Machine-learning estimates for possibly hypothetical materials:

We ran ML-r2SCAN+rVV10 on iron(110) on top of Ta-terminated ditantalum boride (001) (remark: this method failed a lab check) and found that its work of adhesion (at most twice the metal's surface energy) is 4.93 J/m².
We ran ML-r2SCAN+rVV10 on rhodium(111) on top of hafnium disilicide (111) (remark: this method failed a lab check) and found that its work of adhesion (at most twice the metal's surface energy) is 4.51 J/m².
When niobium(110) on top of barium tungstate (001) is calculated with ML-r2SCAN+rVV10 (remark: this method failed a lab check), the work of adhesion (at most twice the metal's surface energy) is 1.36 J/m².
We ran ML-r2SCAN+rVV10 on tantalum(110) on top of yttrium orthosilicate (001) (remark: this method failed a lab check) and found that its work of adhesion (at most twice the metal's surface energy) is 1.59 J/m².
We ran ML-r2SCAN+rVV10 on chromium(110) on top of TiAl-terminated Ti3AlC(001) (remark: this method failed a lab check) and found that its work of adhesion (at most twice the metal's surface energy) is 3.22 J/m².
When silver(001) on top of calcium tungstate (001) is calculated with ML-r2SCAN+rVV10 (remark: this method failed a lab check), the work of adhesion (at most twice the metal's surface energy) is 0.483 J/m².
We ran ML-r2SCAN+rVV10 on Tl(0001) on Ga2O3(010) (β-gallia structure) (remark: this method failed a lab check) and found that its work of adhesion (at most twice the metal's surface energy) is 0.92 J/m².
We ran ML-r2SCAN+rVV10 on lead(111) on top of lithium chloride (110) (remark: this method failed a lab check) and found that its work of adhesion (at most twice the metal's surface energy) is 0.277 J/m².
We ran ML-r2SCAN+rVV10 on Pt3Sn(111) on LiF(110) (rock salt structure) (remark: this method failed a lab check) and found that its work of adhesion (at most twice the metal's surface energy) is 0.57 J/m².
We ran ML-r2SCAN+rVV10 on lead(001) on top of α-cristobalite-type silica(001) (remark: this method failed a lab check) and found that its work of adhesion (at most twice the metal's surface energy) is 0.84 J/m².
We ran ML-r2SCAN+rVV10 on Bi(0001) on CdF2(111) (fluorite structure) (remark: this method failed a lab check) and found that its work of adhesion (at most twice the metal's surface energy) is 0.369 J/m².
When rhenium(0001) on top of calcium fluoride (111) is calculated with ML-r2SCAN+rVV10 (remark: this method failed a lab check), the work of adhesion (at most twice the metal's surface energy) is 0.53 J/m².
We ran ML-r2SCAN+rVV10 on ruthenium(0001) on top of iridium oxide (100) (remark: this method failed a lab check) and found that its work of adhesion (at most twice the metal's surface energy) is 3.56 J/m².
When CuZn(110) on top of zirconium nitride (110) is calculated with ML-r2SCAN+rVV10 (remark: this method failed a lab check), the work of adhesion (at most twice the metal's surface energy) is 2.80 J/m².
We ran ML-r2SCAN+rVV10 on niobium(110) on top of Ta-terminated tungsten carbide-type tantalum nitride (0001) (remark: this method failed a lab check) and found that its work of adhesion (at most twice the metal's surface energy) is 5.1 J/m².
We ran ML-r2SCAN+rVV10 on niobium(110) on top of V-terminated trivanadium silicide (001) (remark: this method failed a lab check) and found that its work of adhesion (at most twice the metal's surface energy) is 4.49 J/m².
We ran ML-r2SCAN+rVV10 on Pt(111) on Li3PO4(010) (lithiophosphate structure) (remark: this method failed a lab check) and found that its work of adhesion (at most twice the metal's surface energy) is 0.70 J/m².
When Pd(111) on TaC(110) (rock salt structure) is calculated with ML-r2SCAN+rVV10 (remark: this method failed a lab check), the work of adhesion (at most twice the metal's surface energy) is 3.81 J/m².
We ran ML-r2SCAN+rVV10 on rhodium(001) on top of Ti-terminated Ti2AlN(0001) (remark: this method failed a lab check) and found that its work of adhesion (at most twice the metal's surface energy) is 6.0 J/m².
We ran ML-r2SCAN+rVV10 on ruthenium(0001) on top of rhenium trioxide (110) (remark: this method failed a lab check) and found that its work of adhesion (at most twice the metal's surface energy) is 1.45 J/m².
We ran ML-r2SCAN+rVV10 on nickel monoaluminide (110) on top of sodium fluoride (001) (remark: this method failed a lab check) and found that its work of adhesion (at most twice the metal's surface energy) is 0.375 J/m².
When CuAu(101) on top of Al-terminated lithium aluminate (101) is calculated with ML-r2SCAN+rVV10 (remark: this method failed a lab check), the work of adhesion (at most twice the metal's surface energy) is 1.12 J/m².
We ran ML-r2SCAN+rVV10 on lead(111) on top of bismuth oxychloride (001) (remark: this method failed a lab check) and found that its work of adhesion (at most twice the metal's surface energy) is 0.294 J/m².
We ran ML-r2SCAN+rVV10 on CuPd(110) on top of Ti-terminated titanium aluminum carbide 312 (0001) (remark: this method failed a lab check) and found that its work of adhesion (at most twice the metal's surface energy) is 3.98 J/m².
When palladium(001) on top of calcium oxide (110) is calculated with ML-r2SCAN+rVV10 (remark: this method failed a lab check), the work of adhesion (at most twice the metal's surface energy) is 1.84 J/m².
When tin(100) on top of lead fluoride (110) is calculated with ML-r2SCAN+rVV10 (remark: this method failed a lab check), the work of adhesion (at most twice the metal's surface energy) is 0.358 J/m².
When CoAl(110) on SrMoO4(112) (scheelite structure) is calculated with ML-r2SCAN+rVV10 (remark: this method failed a lab check), the work of adhesion (at most twice the metal's surface energy) is 0.87 J/m².
When indium(101) on top of scandium disilicate (110) is calculated with ML-r2SCAN+rVV10 (remark: this method failed a lab check), the work of adhesion (at most twice the metal's surface energy) is 0.419 J/m².
When rhenium(0001) on top of polar orthorhombic hafnia-type hafnium oxide (100) is calculated with ML-r2SCAN+rVV10 (remark: this method failed a lab check), the work of adhesion (at most twice the metal's surface energy) is 1.77 J/m².
When iridium(111) on top of lithium tantalate (10−10) is calculated with ML-r2SCAN+rVV10 (remark: this method failed a lab check), the work of adhesion (at most twice the metal's surface energy) is 1.27 J/m².
We ran ML-r2SCAN+rVV10 on rhodium(001) on top of TaN-terminated ditantalum nitride (11−21) (remark: this method failed a lab check) and found that its work of adhesion (at most twice the metal's surface energy) is 5.3 J/m².
We ran ML-r2SCAN+rVV10 on lead(001) on top of molybdenum monoboride (112) (remark: this method failed a lab check) and found that its work of adhesion (at most twice the metal's surface energy) is 0.93 J/m².